These calculated values have been blurred a little, so none is exact.

Method: approximate r2SCAN; property: E$_{m}$ (3D, upper bound); structure: interstitial W ($\mathrm{W_{i}}$) diffusion in rhombohedral yttrium oxide fluoride (q=+6) (remark: r2SCAN's barrier changed by -1.82 eV from the smaller supercell to the larger, so it may not be converged in the cell's size; In r2SCAN another form that isn't compact lies up to 0.2 eV below the one that the barrier counts from; In r2SCAN the search met a form with two or more host atoms on other elements' sites, 4.0 eV under the path's top; The r2SCAN search in 96 sites also met a path whose top is at only about 1.3 eV; The lowest form's or the saddle's largest moves, in the smaller cell and then in HSE06, add up to over 0.8 Å, so HSE06's value is less sure); value: about 4.11 eV.
The E$_{m}$ (3D, upper bound) that approximate r2SCAN assigns to interstitial Pd ($\mathrm{Pd_{i}}$) diffusion in α-quartz silicon(IV) oxide (q=0) is 0.57 eV.
For interstitial W ($\mathrm{W_{i}}$) diffusion in corundum aluminium oxide (q=+2, unpaired electrons: 2) (remark: 1 of the search's elastic bands or relaxations gave no result, which could hide a lower path), approximate r2SCAN gives the E$_{m}$ (3D, upper bound) as 3.81 eV.
The approximate r2SCAN result for the E$_{m}$ (3D, upper bound) of migration of the $\mathrm{Si_{Zr}}$–$\mathrm{V_{Zr}}$ pair in monoclinic zirconium oxide (q=-4) is 4.57 eV.
At the approximate r2SCAN level, the E$_{m}$ (3D, upper bound) for interstitial Cu ($\mathrm{Cu_{i}}$) diffusion in monoclinic hafnium dioxide (q=+1) is 2.8 eV.
Next is interstitial Sn ($\mathrm{Sn_{i}}$) diffusion in rutile germanium oxide (q=+4), where approximate r2SCAN puts the E$_{m}$ (3D, upper bound) at about 3.1 eV.
For the E$_{m}$ (3D, upper bound) for migration of the $\mathrm{Zn_{La}}$–$\mathrm{V_{La}}$ pair in hexagonal lanthanum(III) oxide (q=-4) (remark: The guest and the vacancy have formal charges of one sign, so they may repel, and be kept together only by the definition), the approximate r2SCAN value is about 1.77 eV.
The entry for interstitial Li ($\mathrm{Li_{i}}$) diffusion in polar orthorhombic hafnium dioxide (q=+1) records the approximate r2SCAN upper bound to the energy barrier for 2D migration in the (0 1 0) plane as 1.25 eV.
The upper bound to the energy barrier for 2D migration in the (1 0 0) plane obtained with approximate r2SCAN for interstitial Sn ($\mathrm{Sn_{i}}$) diffusion in β-gallia (q=+4) (remark: r2SCAN's barrier changed by +0.36 eV from the smaller supercell to the larger, so it may not be converged in the cell's size; In r2SCAN a form with the displaced host atom further from the guest, or the host further rearranged, lies up to 0.5 eV below the lowest compact form) is about 2.6 eV.
Evaluating the E$_{m}$ (3D, upper bound) for migration of the $\mathrm{S_{O}}$–$\mathrm{V_{O}}$ pair in monoclinic hafnium dioxide (q=0) with approximate r2SCAN gives 3.26 eV.
For interstitial Ta ($\mathrm{Ta_{i}}$) diffusion in orthorhombic yttrium(III) fluoride (q=+2, unpaired electrons: 1), approximate r2SCAN gives the E$_{m}$ (3D, upper bound) as about 1.47 eV.
This section concerns Al migration by the interstitial mechanism in LiTaO3 (R3c, rhombohedral, charge +3), whose E$_{m}$ (3D, upper bound) in approximate r2SCAN is 2.61 eV.
The E$_{m}$ (3D, upper bound) obtained with approximate r2SCAN for In migration by the vacancy mechanism in ZnO (P63mc, wurtzite, on Zn's site, paired with a vacancy of Zn, charge -1) is about 0.8 eV.
This section concerns Cr migration by the interstitial mechanism in AlN (P63mc, wurtzite, charge +3, unpaired electrons: 3), whose E$_{m}$ (3D, upper bound) in approximate r2SCAN is 2.7 eV.
